Machine-learning estimates (not calculations)

At the ML-HSE06 + SOC level, the In₀.₁₈₇₅Al₀.₁₈₇₅Ga₀.₆₂₅As₀.₅Sb₀.₅/In₀.₂₅Ga₀.₇₅As heterojunction on InP(001) (remark: this method failed a lab check) shows an electron barrier from the first layer into the second of -0.51 eV.
According to ML-HSE06 + SOC, the In₀.₈₁₂₅Ga₀.₁₈₇₅As₀.₆₈₇₅P₀.₃₁₂₅/GaAs heterojunction on InP(001) (remark: this method failed a lab check) has an electron barrier from the first layer into the second of 0.20 eV.
At the ML-HSE06 + SOC level, the Zn₀.₂₅Cd₀.₇₅Se/In₀.₉₃₇₅Ga₀.₀₆₂₅As₀.₃₇₅P₀.₆₂₅ heterojunction on GaAs(001) (remark: this method failed a lab check) shows an electron barrier from the first layer into the second of 0.13 eV.
At the ML-HSE06 + SOC level, the InP₀.₆₈₇₅Sb₀.₃₁₂₅/In₀.₃₁₂₅Al₀.₆₈₇₅As₀.₉₃₇₅P₀.₀₆₂₅ heterojunction on InP(001) (remark: this method failed a lab check) shows an electron barrier from the first layer into the second of 0.57 eV.
According to ML-HSE06 + SOC, Al0.25Ga0.75As0.25Sb0.75/In0.625Ga0.375As0.5625Sb0.4375 on GaSb(001) (remark: this method failed a lab check) has an electron barrier from the first layer into the second of -0.56 eV.
At the ML-HSE06 + SOC level, the Hg₀.₆₈₇₅Cd₀.₃₁₂₅Te/MgTe heterojunction on CdTe(001) (remark: this method failed a lab check) shows an electron barrier from the first layer into the second of 1.72 eV.
At the ML-HSE06 + SOC level, the In₀.₃₇₅Al₀.₀₆₂₅Ga₀.₅₆₂₅As₀.₂₅P₀.₇₅/InAs₀.₈₇₅P₀.₁₂₅ heterojunction on InAs₀.₅₆₂₅P₀.₄₃₇₅(001) (remark: this method failed a lab check) shows an electron barrier from the first layer into the second of -0.47 eV.
At the ML-HSE06 + SOC level, Si0.65625Ge0.34375/Si0.75Ge0.25 on Si0.375Ge0.625(001) (remark: this method failed a lab check) shows an electron barrier from the first layer into the second of -0.09 eV.